Machine-learning estimates, not calculations

ML-r²SCAN+rVV10 run on Pm-3n Nb3Ge(100) on P-31m Ta2N(10-10) finished: interface separation energy = 5.25 J/m^2